Surrogate-model predictions

1. L10 MnPt(101)/orthorhombic PbBr2(001) interface: ML-predicted r2SCAN+rVV10 (remark: this method failed a lab check: work of separation) work of separation per unit area 0.75 J m-2
2. monoclinic CuAl(10-1)/rhombohedral MgCN2(01-12) interface: ML-predicted r2SCAN+rVV10 (remark: this method failed a lab check: work of separation) work of separation per unit area 0.76 J m-2
3. tetragonal Mo3B2(100)/hexagonal Ho(0001) interface: ML-predicted r2SCAN+rVV10 work of separation per unit area 4.11 J m-2
4. cubic BaF2(111)/orthorhombic Rb2S3(110) interface: ML-predicted r2SCAN+rVV10 work of separation per unit area 0.25 J m-2